1. Ag(001) coating on scheelite-structured BaWO₄(001): ML-r2SCAN+rVV10 with HSE06 band edges electron barrier 1.94 eV
2. gadolinium sulfide (Gd₂S₃) (space group Fddd): ML-r2SCAN+rVV10 estimated band gap 2.06 eV
3. CuZn(110) coating on γ-LiAlO2-structured LiAlO₂(100): ML-r2SCAN+rVV10 with HSE06 band edges electron barrier 2.64 eV
4. ZrMo2 on AlGaAs2(001): ML-r2SCAN meta-GGA interface energy 0.21 J/m²
5. Sc2Cu3Bi2 (space group C2/m): ML-r2SCAN meta-GGA plasma frequency 3.25 eV
6. (PH₄)₂VOF₄ (space group Pna2₁): ML-r2SCAN+U+rVV10 mean electron effective mass 13.6 m_e
7. Ca2Ni7ZnAs3 (space group I-4m2), (001) surface: ML-r2SCAN+rVV10 surface energy 1.34 J/m2
8. Ir-Mo-Cu compound IrMo₈Cu₂ (space group C2/m): ML-r2SCAN meta-GGA plasma frequency 3.84 eV